All results below come from a machine-learned surrogate that estimates what the named method would give; none is a calculation or measurement. Some random noise has been added.

At the ML-predicted HSE06 level, the complex binding energy (neutral pair from neutral constituents, energy released on pairing) for P_O–Si_O in A-La2O3 is 0.2 eV.
This section concerns the Al3GaV cluster in diamond-cubic Ge (remark: all defects neutral), whose cumulative binding energy in ML-predicted HSE06 is 1.8 eV.
With exchange and correlation described by ML-predicted r2SCAN, the separation energy per unit area (after relaxation, impurity kept on the side that minimizes the energy) for the cobalt (0001)-on-monoclinic tungsten trioxide-structured tungsten trioxide (001) interface carrying C at 1/4 monolayer coverage (remark: not checked against measurements) is 0.6 J/m².
With the ML-predicted HSE06 functional, the binding energy for neutral pair from neutral constituents (isolated defects minus complex) for a zirconium–bismuth defect pair (ZrAl–BiO) in θ-alumina (C2/m) works out to 2.24 eV.
Estimated solute segregation energy (energy with the dopant at its preferred interface site less that with it in the semiconductor) for interstitial Zr in the interfacial region of niobium/silicon (001) (remark: an idealized interface) (ML-predicted r2SCAN): about -1.4 eV.
At the ML-predicted HSE06 level, the cumulative binding energy for a cluster of one Mg and three C substituted next to a vacancy in Si (remark: all defects neutral) is about 4.3 eV.
Using ML-predicted HSE06, we find that the defect-pair binding energy for 1L-WS2 with the Fe_W substitutional defect sitting right next to an added C atom on top of the layer (remark: all defects neutral) is 1.66 eV.
[ML-predicted r2SCAN] The work of separation for ruthenium (0001) on Zr-terminated orthorhombic perovskite-structured calcium zirconate (010) with 3.1 O atoms per square nanometre where the two meet (remark: not checked against measurements) is 0.9 J/m².
